However they are worded, all statements below give machine-learned estimates of the named method's results, not calculations or measurements. Some random noise has been added.

With ML-estimated r2SCAN+rVV10, the film-substrate work of separation (including relaxation, with the impurity remaining on the surface where it is more stable) for zirconium carbide (110) coated with ruthenium(0001), with 10.4 H atoms per square nanometre at the boundary (remark: this method has passed no lab check, and failed one on pairs that react) is 2.6 J m-2.
In the ML-estimated r2SCAN description of indium(101) on magnesium diboride (10-11) with N impurities at 8.9e14 cm⁻² between them (remark: not checked against measurements), the relaxed film-substrate work of separation is 0.08 J m-2.
The ML-estimated r2SCAN value of the relaxed work of separation for beryllium(0001) on nickel disilicide (110) with 8.6 atoms/nm² of Si between them (remark: not checked against measurements) is about 1.47 J m-2.
The value we adopt for the ML-estimated r2SCAN+rVV10 interfacial work of separation of the tungsten(110)-on-palladium silicide (0001) interface carrying 1.4e14 atoms/cm² of Si (remark: this method has passed no lab check, and failed one on pairs that react) is 4.0 J m-2.
For a system consisting of the hafnium(0001)/baddeleyite-type hafnium oxide (111) stack with 8.9e14 Cl atoms per square centimetre between the layers (remark: this method failed a lab check: a work of adhesion's change between two substrates), the ML-estimated r2SCAN+rVV10 work of separation is 0.33 J m-2.
Note on ruthenium(0001) deposited over Cl at 7.0 atoms per nm² on Ga-terminated Ti2GaC(0001) (remark: this method has passed no lab check, and failed one on pairs that react): relaxed adhesion energy (work per area to split the interface, minimized over which surface keeps the impurity) with ML-estimated r2SCAN+rVV10 is 0.5 J m-2.
Result for the cobalt aluminide (110)-on-ε-TaN-type tantalum nitride (11-20) interface carrying B impurities at 5.1e14 cm⁻² (remark: not checked against measurements), ML-estimated r2SCAN level, relaxed film-substrate work of separation: 2.0 J m-2.
At the ML-estimated r2SCAN+rVV10 level, the work of adhesion (energy per area to part the interface into relaxed surfaces, leaving the impurity where the energy is lower) for rock salt-type tantalum nitride (001) covered first with Cl impurities at 1.0e15 cm⁻² and then with nickel(001) (remark: this method has passed no lab check, and failed one on pairs that react) is 0.96 J m-2.
The ML-estimated r2SCAN value of the relaxed film-substrate work of separation for CuAu(101) deposited over 6.5e14 F atoms per square centimetre on tungsten trioxide (001) (remark: not checked against measurements) is 0.30 J m-2.
Modelling silver(111) deposited over H at 0.57 monolayer coverage on B-terminated vanadium diboride (0001) (remark: this method has passed no lab check, and failed one on pairs that react) with ML-estimated r2SCAN+rVV10, one finds that the relaxed work of separation (cost per unit area of detaching the film, with the impurity on the more favourable face) is 1.14 J m-2.
Result for the CuZn(110)/Mg-terminated potassium magnesium fluoride (001) junction incorporating F at 7.4 atoms per nm² (remark: not checked against measurements), ML-estimated r2SCAN level, interfacial work of separation (both surfaces relaxed, impurity retained by the one that binds it more strongly): 0.4 J m-2.
We consider the interface between silver(001) and cobalt disilicide (111) containing S at an areal density of 5.1 nm^-2 (remark: this method has passed no lab check, and failed one on pairs that react), for which the ML-estimated r2SCAN+rVV10 film-substrate work of separation (including relaxation, with the impurity remaining on the surface where it is more stable) is 1.2 J m-2.
